Machine-learning estimates for known or invented materials (not first-principles results):

Task: estimate the ML-HSE06 result for the (001) face of K<sub>2</sub>MgCl<sub>4</sub> (space group I4/mmm, #139) (from the bulk band edges).
Answer: ionization energy 7.14 eV

Task: estimate the ML-HSE06 result for the (010) surface of B4H8C6NCl (space group Pca21) (from the bulk band edges).
Answer: ionization energy 6.03 eV

Task: estimate the ML-HSE06 result for the (010) face of Rb<sub>2</sub>Zn<sub>3</sub>GeP<sub>4</sub> (space group C222, #21) (from the bulk band edges).
Answer: ionization energy 1.87 eV

Task: estimate the ML-r²SCAN result for the (010) face of Sr<sub>3</sub>CuIrO<sub>6</sub> (space group C2/c, #15) (from the bulk band edges).
Answer: ionization energy 2.44 eV

Q: What does ML-HSE06 give for the (001) face of ZnScNb<sub>2</sub>N<sub>5</sub> (space group C2/m, #12) (from the bulk band edges)?
A: The ionization energy is 5.74 eV.

Task: estimate the ML-r²SCAN result for the (10-3) face of RbLaSiTe<sub>4</sub> (space group P2<sub>1</sub>/m, #11) (from the bulk band edges).
Answer: ionization energy 4.59 eV

Q: What does ML-r²SCAN+rVV10 give for the (100) face of CHNaN<sub>2</sub> (space group P2<sub>1</sub>2<sub>1</sub>2<sub>1</sub>, #19) (from the bulk band edges)?
A: The ionization energy is 5.32 eV.

Q: What does ML-HSE06 give for the (01-12) face of Sr<sub>3</sub>S<sub>2</sub>Te<sub>8</sub> (space group R32, #155) (from the bulk band edges)?
A: The ionization energy is 5.00 eV.

Task: estimate the ML-r²SCAN result for the (100) face of Pd<sub>2</sub>As<sub>2</sub>O<sub>7</sub> (space group C2/c, #15) (from the bulk band edges).
Answer: ionization energy 6.34 eV

Q: What does ML-HSE06 give for the (10-11) face of Tl<sub>2</sub>Sn(SeO<sub>4</sub>)<sub>2</sub> (space group R-3m, #166) (from the bulk band edges)?
A: The ionization energy is 6.70 eV.

Task: estimate the ML-HSE06 result for the (001) face of SrZr(TaO<sub>4</sub>)<sub>2</sub> (space group P-1, #2) (from the bulk band edges).
Answer: ionization energy 7.83 eV

Q: What does ML-HSE06 give for the (010) surface of C13H11NO (space group P-1) (from the bulk band edges)?
A: The ionization energy is 5.57 eV.